Approximate values from a learned model for known or invented materials (not calculations)

Compound, Symmetry, Case, Method, Remark, Result
I-42d ZnGeP2(100) on Immm Rb2PtS2(011), -, -, ML-r2SCAN+rVV10 with HSE06 band edges, -, valence band lineup (ZnGeP₂ measured from Rb₂PtS₂) 0.04 eV
SnWO₄(010)/CaTa₂O₆(100) [Pbcn] heterojunction, -, -, ML-r2SCAN+rVV10 with HSE06 band edges, -, valence band lineup (SnWO₄ measured from CaTa₂O₆) 2.09 eV
amorphous Sb36S32Te29Se3, -, -, ML-r2SCAN+rVV10, a learned potential made the glass, material density 4.98 g cm⁻³
Ru₂OS₃, No. 4, -, ML-r2SCAN, -, modulus of rigidity 122 GPa
Ag₂ZrAuO₆, No. 12, -, ML-r2SCAN, -, modulus of rigidity 40.5 GPa
Hf₃W₄C₅, No. 166, (01-15) surface, ML-r2SCAN, -, E_surf 2.40 J m⁻²
Sr3As4, Fdd2, Sn on As's site, ML-HSE06, further charges may be stable, transition level ε(0/-1) measured from the VBM 0.65 eV
Na₃Ge₅SbO₁₄, No. 14, -, ML-HSE06, -, ε∞ 2.89
ZnHfN₂, No. 119, -, "an ML model of a calculation of effective masses (r2SCAN on HSE06's structure, without spin-orbit coupling)", -, direction-averaged hole mass 0.78 mₑ
ScGa(BO₃)₂, No. 148, "(10-11) surface, from the bulk band edges", ML-r2SCAN, -, valence band maximum below the vacuum level 8.24 eV
BPO₄(100)/Ta₂O₅(110) heterojunction, -, -, ML-r2SCAN+rVV10 with HSE06 band edges, -, valence band lineup (BPO₄ measured from Ta₂O₅) -4.27 eV
Ba₂La₂TiNb₂O₁₂, No. 148, -, ML-r2SCAN, -, conduction-band effective mass 3.9 mₑ
LaLu₃S₆, No. 11, "lutetium vacancy (V_Lu) diffusion, ion charge: 1, path: the easiest", ML-r2SCAN on a learned potential's paths, -, migration barrier Em 1.50 eV
Y₁₂Al₁₁PS₃₆, No. 6, -, ML-HSE06+D3, -, predicted E_gap 2.32 eV
TaAsO₄, No. 11, -, ML-r2SCAN+rVV10, without LO-TO splitting, highest phonon wavenumber at q = 0 (without LO–TO splitting) 942 cm-1
YIr₃P₂, No. 12, (131) surface, ML-r2SCAN, -, E_vac − EF 4.41 eV
Cu₃CdS₈, No. 12, (111) surface, ML-r2SCAN+rVV10, -, E_surf 0.52 J m⁻²
SnS₂(0001)/ThO₂(110) heterojunction, -, -, ML-r2SCAN+rVV10 with HSE06 band edges, -, valence band lineup (SnS₂ measured from ThO₂) -1.07 eV
Co2B6O9ClF2(CO3), P3, -, ML-r2SCAN+U+rVV10, -, predicted E_gap 3.17 eV
Mn2Ni3Pd5, P4/mmm, (100) surface, ML-r2SCAN, -, E_vac − EF 4.44 eV
"P63/mmc Be(10-10) on R-3m BaGeF6(11-20), fit 3", -, -, ML-r2SCAN+rVV10 with HSE06 band edges, this method failed a lab check, n-type SBH 1.49 eV
RaGa₂B₂O₇, No. 17, -, ML-r2SCAN, -, mean linear CTE at 300 K 6.5 10⁻⁶/K
P6/mmm YGa2(11-20) on P63/mmc Na3P(0001), -, -, ML-r2SCAN+rVV10 with HSE06 band edges, this method failed a lab check, n-type SBH 0.09 eV
Fe3Ni20P6, Fm-3m, -, "ML-r2SCAN, from the Fermi surface", -, mean free-carrier plasma frequency ωpl 2.27 eV